| Formula | Symmetry | Theory | Remark | Result |
|---|---|---|---|---|
| TiGa31Sb32 | P-43m, No. 215 | ML-r²SCAN+rVV10 | - | formation energy from the elements -0.19 eV/atom |
| Sm2Ti2O5Se2 | I4/mmm, No. 139 | ML-HSE06 | - | electronic dielectric constant 6.08 |
| Re(0001)/InSe monolayer contact | - | ML-r²SCAN+rVV10 | - | unrelaxed interfacial cleavage energy 2.33 J m⁻² |
| amorphous Si-Y-O (cation ratio Si:Y = 70:30) | - | ML-r²SCAN | a learned potential made the glass | ΔE_form -3.17 eV/atom |
| Cu3NbS4 | Pmn21, No. 31 | ML-HSE06 | - | predicted band gap Eg 1.91 eV |
| NbWMo6 | P4/mmm, No. 123 | ML-r²SCAN | - | bulk elastic modulus 268 GPa |
| LiCuInF6 | P42nm, No. 102 | ML-r²SCAN and HSE06 | - | static relative permittivity 7.0 |
| GeS | C2, No. 5 | ML-r²SCAN+rVV10 | - | me* 0.44 m_e |
| Ni2B/InP(001) contact | - | ML-r²SCAN | - | interface energy 0.96 J m⁻² |
| β-AlGaO3/β-Ga0.5Al1.5O3, (010) orientation, at the in-plane lattice constant of β-Al1.5In0.5O3 | - | an ML model of a dielectric-dependent hybrid+SOC | this method failed a lab check | conduction band lineup (β-Al1.5Ga0.5O3 measured from β-AlGaO3) 0.39 eV |
| amorphous Si31.6Al2.7O62.4N3.3 | - | ML-r²SCAN+rVV10 | a learned potential made the glass | density 2.29 g/cm^3 |
| amorphous Ge-Al-Ti-O (cation ratio Ge:Al:Ti = 59:29:12) | - | ML-r²SCAN+rVV10 | a learned potential made the glass | Young's modulus of elasticity 73 GPa |